Neither calculated nor measured, every value below is a machine-learned model's estimate of what the named method would find. Some random noise has been added.

Note on the In(101)/HfO2(100) (polar orthorhombic hafnia structure) stack with 13.2 atoms/nm² of Al between the layers (remark: this method failed a lab check: a work of adhesion's change between two substrates): relaxed interfacial work of separation with ML-estimated r2SCAN+rVV10 is 1.1 J/m².
The table lists the ML-estimated r2SCAN+rVV10 relaxed adhesion energy (work per area to split the interface, minimized over which surface keeps the impurity) for Cu(111) bonded to NiGe(011) (MnP structure) with 7.0e14 atoms/cm² of O in between (remark: this method has passed no lab check, and failed one on pairs that react) as 2.14 J/m2.
At the ML-estimated r2SCAN level, the impurity-modified work of separation for Zn(0001) bonded to CrB-type NbB(111) with a sheet density of 1.3e15 Al atoms per cm² in between (remark: not checked against measurements) is 1.4 J/m².
The value we adopt for the ML-estimated r2SCAN+rVV10 relaxed separation work of Bi(0001) deposited over Mn at 12.2 atoms per nm² on V-ended 211 MAX-type V2AlC(0001) (remark: this method has passed no lab check, and failed one on pairs that react) is 2.4 J/m2.
